Estimates for ideal, clean interfaces

Compound, Method, Remark, Work of separation [J/m²]
CuGaS2(101) (I-42d)/OsP2(001) (Pnnm), surrogate r2SCAN+rVV10, -, 1.6
Mg(0001) on TaN(10−10) (tungsten carbide structure), surrogate r2SCAN+rVV10, "this method has passed no lab check, and failed one on pairs that react", 1.9